At the ML-r2SCAN+rVV10 level, LaBa$_{2}$Se$_{3}$ in #12 shows a reflectance at 450 nm of 12.8 %.
At the ML-r2SCAN level, Pt$_{2}$Sn$_{7}$Cu$_{5}$Ga$_{3}$Y$_{3}$ in #6 shows an elastic tensor component C$_{44}$ of 36.7 GPa.
At the ML-r2SCAN level, PtTi$_{4}$C$_{2}$ in #63 shows an elastic tensor component C$_{13}$ of 125 GPa.
According to ML-r2SCAN, Ba$_{4}$Sc$_{2}$Sb$_{2}$MoO$_{15}$ in #60 has a phonon free energy F$_{ph}$(100 K) of 58.7 meV atom⁻¹.
At the ML-r2SCAN level, Ti$_{2}$V$_{3}$S$_{6}$ in #148 shows a calculated density of 4.03 g cm⁻³.
According to ML-r2SCAN+rVV10, Ca3Be6Cd3Te4Se8 in P2/m has a predicted smallest direct gap of 1.98 eV.
According to ML-r2SCAN, AlZn$_{3}$Hf$_{2}$ in #166 has an imaginary part of the interband dielectric function at 0.75 eV of 40.6.
According to ML-r2SCAN, Fe$_{2}$Ta$_{6}$N in #225 has an elastic tensor component C$_{12}$ of 169 GPa.